Crystal & Space group & Theory & ΔE$_f$ [eV/atom] \\
\hline
PdSO$_3$ & R$\bar{3}$ & ML-r2SCAN+U & -0.89 \\